Approximate values from a learned model for possibly hypothetical materials.

Q: What does ML-r2SCAN+rVV10 give for the InSe (0001) [P63/mmc]/YCuO2 (11-20) interface?
A: The interface dipole Δ is 0.41 eV.

Q: What does ML-r2SCAN+rVV10 give for P4/nmm AgLaOS(102) on I4/mmm Bi2O2Te(112)?
A: The interface dipole Δ is -0.17 eV.

Task: estimate the ML-r2SCAN+rVV10 result for the SrMg (110)/ZrCoBi (100) interface.
Answer: interface dipole Δ -0.64 eV

Task: estimate the ML-r2SCAN+rVV10 result for the cubic C (110)/CaS (100) interface.
Answer: interface dipole Δ 1.36 eV

Task: estimate the ML-r2SCAN+rVV10 result for the SrTiO3 (100)/CsF (110) interface.
Answer: interface dipole Δ 2.56 eV

Q: What does ML-r2SCAN+rVV10 give for the MgI2 (0001)/ThOTe (001) interface?
A: The interface dipole Δ is -0.12 eV.

Q: What does ML-r2SCAN+rVV10 give for the CuInS2 (110)/c-BN (110) interface?
A: The interface dipole Δ is -0.17 eV.

Task: estimate the ML-r2SCAN+rVV10 result for the InSb (110)/AgInS2 (101) interface.
Answer: interface dipole Δ -0.75 eV